Machine-learning estimates, not calculations

Crystal & Symmetry & System & Functional & Remark & Result \\
\hline
β-Ga2O3 & - & substitutional C on the O sublattice next to substitutional Lu on the Ga sublattice & ML-predicted HSE06 & - & fixed-charge binding energy (q = +2) -0.13 eV \\
CdTe & F-43m & migration of interstitial C, zinc-blende, charge +4 & estimated HSE06 & - & migration barrier 1.37 eV \\
wurtzite GaN & - & interstitial Be atom with Be at an interstitial site as its nearest neighbour & ML-HSE06 & - & association energy for Be_i(+2) + Be_i(+2) + 2 e⁻ → Be_i–Be_i(+2) -0.2 eV \\
monoclinic HfO2 & - & As on O's site next to Sr on Hf's site & ML-HSE06 & shallow levels aren't counted & (-1/-2) level measured from the valence band maximum 3.12 eV \\
CaF2 & Fm-3m & K_Ca-Si_F pair & estimated HSE06 & shallow levels aren't counted & (0/-1) level measured from the valence band maximum 5.38 eV \\
SiO2 & P3221 & interstitially diffusing Ga [+3], α-quartz & ML-HSE06 & - & migration energy 0.19 eV \\
monoclinic ZrO2 & P21/c & Ge_Zr substitutional defect and one Fe atom in place of a host Zr atom side by side & surrogate HSE06 & - & binding energy (positive if they attract) (Fe_Zr(-2) + Ge_Zr(-2) → Fe_Zr–Ge_Zr(-4)) -0.46 eV \\
ZnSe & F-43m & interstitial zirconium diffusion, zinc-blende, charge +1 & ML-predicted r2SCAN & - & long-range migration barrier 1.48 eV \\
zinc-blende InP & F-43m & Ga occupying one In site adjacent to a vacancy on the P sublattice & ML-predicted HSE06 & - & neutral-state association energy 0.19 eV \\
4H-SiC & P63mc & Al_Si-N_i complex & ML-HSE06 & shallow levels aren't counted & ε(-1/-2) referenced to the valence band edge 2.65 eV \\
bixbyite In2O3 & - & carbon on the indium site paired with carbon at an oxygen site & ML-predicted HSE06 & shallow levels aren't counted & transition level above valence band (+4/+3) 1.88 eV \\
HfZrO4 & Pc & Na_Hf-Li_i complex, an ordered alloy & ML-predicted HSE06 & - & binding energy (attraction positive) for Na_Hf(-3) + Li_i(+1) → Na_Hf–Li_i(-2) 1.1 eV \\
wurtzite AlN & P63mc & Cr at an interstitial site as a nearest neighbour of an interstitial Cr atom & surrogate HSE06 & shallow levels aren't counted & transition level above valence band (+2/+1) 3.02 eV \\
zinc-blende AlAs & F-43m & nearest-neighbor pair of interstitial manganese and a vacant aluminum site & ML-HSE06 & - & E_B (neutral) 2.91 eV \\
2H-WSe2 & - & substitutional chlorine on the selenium sublattice next to gallium in place of one tungsten atom & surrogate HSE06 & - & binding energy for E_F pinned at the conduction band's bottom 1.63 eV \\
BN & - & +1 state of Co atom at an interstitial site, zinc-blende & surrogate HSE06 & - & migration energy 1.36 eV \\
zinc-blende GaAs & - & substitutional F on the As site as a nearest neighbour of Sn occupying one Ga site & ML-estimated HSE06 & - & complex binding energy for total charge -1 1.49 eV \\
alpha-Al2O3 & R-3c & one Nb atom in place of a host Al atom immediately neighbouring substitutional Li on the Al site & ML-predicted HSE06 & shallow levels aren't counted & +1/0 ionization level above the VBM 0.68 eV \\
cubic Sc2O3 & Ia-3 & S on the O site next to a H atom at an interstitial site & ML-predicted HSE06 & - & binding energy (positive if they attract) (S_O(+4) + H_i(+1) → S_O–H_i(+5)) -0.75 eV \\
zinc-blende GaP & - & nearest-neighbor pair of a C_i interstitial and a Mg_Ga substitution & surrogate HSE06 & - & neutral complex dissociation energy 1.48 eV \\
silicon & - & Te on Si's site next to interstitial Mn & ML-HSE06 & - & pair binding energy at total charge 0 0.8 eV \\
alpha-quartz GeO2 & P3121 & C_O-Hf_Ge complex & surrogate HSE06 & shallow levels aren't counted & +2/+1 thermodynamic level (from VBM) 2.33 eV \\